| Formula | Symmetry | Case | Method | Surface formation energy [J m-2] |
|---|---|---|---|---|
| ordered Ta1.75Nb0.25W | #148 | (3-2-12) facet | ML-r2SCAN+rVV10 | 3.19 |
| AlTi2SbO8 | Immm | (100) surface | ML-DFT-r2SCAN | 0.98 |
| Al3Tl3As2Ir2S8 | #140 | (111) facet | ML-r2SCAN+rVV10 | 0.60 |
| CrSi8Ge3O13 | #8 | (110) facet | ML-DFT-r2SCAN | 0.69 |
| ordered TbGe0.5Si0.5 | #38 | (001) facet | ML-DFT-r2SCAN | 1.03 |
| ScOF (scandium oxide fluoride) | #92 | (100) facet | ML-DFT-r2SCAN | 1.01 |
| Mo2Cu2P3 | #194 | (10-10) facet | ML-DFT-r2SCAN | 1.46 |
| Fr2TiS3 | #63 | (011) facet | ML-r2SCAN+rVV10 | 0.34 |